formula  method  remark  electron barrier from the first layer into the second [eV]
La0.5Y0.5ScO3/Ba0.5Ca0.5TiO3 on Na0.5Ag0.5SbO3(001)  an ML model of a dielectric-dependent hybrid with spin–orbit coupling  this method failed a lab check  -2.8
interface of Sr$_{0.5}$Pb$_{0.5}$TiO$_3$ with K$_{0.5}$Na$_{0.5}$SbO$_3$, strained to LaScO$_3$ (001)  an ML model of a dielectric-dependent hybrid with spin–orbit coupling  this method failed a lab check  -2.0
interface of β-(Al$_{0.625}$Ga$_{0.375}$)$_2$O$_3$ with β-Ga$_2$O$_3$, strained to β-Ga$_2$O$_3$ (001)  an ML model of a dielectric-dependent hybrid with spin–orbit coupling  this method failed a lab check  -1.1
interface of PbSnO$_3$ with BiScO$_3$, strained to SrSnO$_3$ (001)  an ML model of a dielectric-dependent hybrid with spin–orbit coupling  this method failed a lab check  0.6
interface of β-(Al$_{0.25}$Ga$_{0.75}$)$_2$O$_3$ with β-(Al$_{0.75}$In$_{0.25}$)$_2$O$_3$, strained to β-Al$_{1.25}$In$_{0.25}$Ga$_{0.5}$O$_3$ ($\bar{2}$01)  an ML model of a dielectric-dependent hybrid with spin–orbit coupling  this method failed a lab check  0.6
interface of β-(Al$_{0.75}$Ga$_{0.25}$)$_2$O$_3$ with β-Al$_{0.5}$In$_{0.5}$GaO$_3$, strained to β-Ga$_2$O$_3$ ($\bar{2}$01)  an ML model of a dielectric-dependent hybrid with spin–orbit coupling  this method failed a lab check  -1.1
interface of Sr$_{0.5}$Ca$_{0.5}$SnO$_3$ with Sr$_{0.5}$Pb$_{0.5}$Zr$_{0.25}$Hf$_{0.75}$O$_3$, strained to SrTiO$_3$ (001)  an ML model of a dielectric-dependent hybrid with spin–orbit coupling  this method failed a lab check  0.7
interface of K$_{0.5}$Ag$_{0.5}$NbO$_3$ with SrTiO$_3$, strained to Ca$_{0.5}$Pb$_{0.5}$SnO$_3$ (001)  an ML model of a dielectric-dependent hybrid with spin–orbit coupling  this method failed a lab check  0.6
interface of β-(Al$_{0.375}$Ga$_{0.625}$)$_2$O$_3$ with β-(Al$_{0.75}$Ga$_{0.25}$)$_2$O$_3$, strained to β-Al$_{1.5}$In$_{0.5}$O$_3$ ($\bar{2}$01)  an ML model of a dielectric-dependent hybrid with spin–orbit coupling  this method failed a lab check  0.6
interface of β-AlGaO$_3$ with β-Al$_{0.5}$In$_{0.5}$GaO$_3$, strained to β-Al$_{0.25}$In$_{0.5}$Ga$_{1.25}$O$_3$ (001)  an ML model of a dielectric-dependent hybrid with spin–orbit coupling  this method failed a lab check  -0.7
interface of Sr$_{0.5}$Pb$_{0.5}$TiO$_3$ with NaSbO$_3$, strained to Sr$_{0.5}$Pb$_{0.5}$SnO$_3$ (001)  an ML model of a dielectric-dependent hybrid with spin–orbit coupling  this method failed a lab check  -1.4
KTaO3/K0.5Ag0.5Ta0.75Nb0.25O3 on KTaO3(001)  an ML model of a dielectric-dependent hybrid with spin–orbit coupling  this method failed a lab check  -0.2